At the ML-HSE06 level, ThZr3Se8 (space group P1) shows an electronic contribution to the dielectric constant of 9.
According to ML-r2SCAN, Sc and Ba on each other's sites in Sc3BaN (space group Pm-3m) (charge: 0) has a formation energy of a close antisite pair of 2.0 eV.
According to ML-r2SCAN+rVV10 with HSE06 band edges, Fm-3m KBr(100) on P4/nmm BiOI(001) has a VBO (KBr relative to BiOI) of 0.3 eV.
At the ML-rev-vdW-DF2 level, Nb₂SiSn₃O₁₃ (space group Pnna) shows an estimated Eg of 2.4 eV.
At the ML-HSE06 level, GdBiO₃ (space group Pnma) shows a static relative permittivity of 29.
At the ML-r2SCAN with HSE06's shift level, glassy Ti₀.₄₉B₀.₃₂La₀.₁₉O₁.₇₅ (remark: a learned potential made the glass; this method failed a lab check) shows an estimated Eg (Tauc) of 4.3 eV.
According to ML-r2SCAN, YTa₁₃C₇ (space group P3) has a ΔHf of -0.6 eV atom⁻¹.
According to ML-r2SCAN+rVV10 with HSE06 band edges, P3112 V6C5(0001) on I-4 Cu2ZnSnSe4(100) (remark: this method failed a lab check) has a Schottky barrier height for electrons of 0.1 eV.
At the ML model of a learned potential level, glassy Te₀.₄₂As₀.₂₂Ge₀.₂Se₀.₁₆ shows a density of 4.9 g/cm³.
At the ML-r2SCAN+rVV10 level, monolayer antimonene on Ru(10-11) shows an unrelaxed work of separation W_sep of 2.8 J m⁻².
According to ML-RPBE, Sm₂V₅Fe₅Co₁₈Si₁₀(100) (space group P2₁/m) has an E_ads(N) from RPBE of -1.3 eV.
At the ML-r2SCAN level, CuAuAl₂Se₄ (space group I4̄2m) shows an electron effective mass m* of 0.12 m₀.